All results below come from a machine-learned surrogate that estimates what the named method would give; none is a calculation or measurement. Some random noise has been added.

The short answer is that the ML-predicted r2SCAN work of separation for molybdenum disilicide-type WSi2(101) covered first with 6.5 O atoms per square nanometre and then with CuAu(101) (remark: not checked against measurements) is 1.22 J/m2.
In ML-predicted r2SCAN, the relaxed separation work associated with the Ag(001)-on-Mo2C(111) (ζ-Fe2N structure) interface carrying 8.2 atoms of S per square nanometre (remark: not checked against measurements) is about 0.7 J/m².
Within the ML-predicted r2SCAN+rVV10 approximation, the relaxed work of separation for Pd(111) on MoO2(-101) (tugarinovite structure) with C at a coverage of 0.85 ML where the two meet (remark: this method has passed no lab check, and failed one on pairs that react) takes the value 1.04 J/m².
For Ir(001) deposited over a sheet density of 1.4e15 P atoms per cm² on Y2O3(110) (bixbyite structure) (remark: this method failed a lab check: a work of adhesion's change between two substrates), we find the ML-predicted r2SCAN+rVV10 work of separation (relaxed, with the impurity staying on whichever surface gives the lower energy) to be 1.3 J/m².
In the case of Mo(110) bonded to SiO2(100) (rutile structure) with 7.5e14 atoms/cm² of S in between (remark: not checked against measurements), the relaxed work of separation (cost per unit area of detaching the film, with the impurity on the more favourable face) from ML-predicted r2SCAN is 0.0 J/m².
Density functional theory with ML-predicted r2SCAN puts the work of separation for Al3Sc(111) bonded to Sn-ended 211 MAX-type Zr2SnC(0001) with a sheet density of 8.6e14 P atoms per cm² in between (remark: not checked against measurements) at 0.55 J/m2.
In this work, the association energy (energy released on pairing, with all species neutral) for SiGe, ordered as zinc blende (the real alloy is random) containing In occupying one Ge site and the Zn_i defect as nearest neighbours at the ML-predicted HSE06 level is about 1.65 eV.
What does ML-predicted r2SCAN give for the best-site segregation energy of interstitial Ag at the interface between TiSi2 and Ge(110) (remark: an idealized interface)? -2.2 eV.
The ML-predicted r2SCAN number for the interfacial dopant segregation energy of NbN on Si(001) with the Cr_i defect at the interface (remark: an idealized interface) is -2.3 eV.
The ML-predicted r2SCAN value of the segregation energy for a single Sc interstitial in the interfacial region of ReSi (relaxed from COD 4124670)/SiGe(001) (remark: an idealized interface) is -2.6 eV.
Note on the nearest-neighbour configuration of interstitial Cl and interstitial Co in Si (Fd-3m) (remark: all defects neutral): binding energy with ML-predicted HSE06 is about 0.5 eV.
The predicted neutral-pair binding energy for a complex of a single Ag atom replacing Zr and Cr occupying one Zr site at nearest-neighbour separation in ZrO2, using ML-predicted HSE06, is 1.63 eV.
In this work, the pair binding energy (neutral charge states, negative if unbound) for a complex of an extra Mo atom between lattice sites and the Au-on-W substitution at nearest-neighbour separation in bulk 2H-WSe2 at the ML-predicted HSE06 level is 5.0 eV.
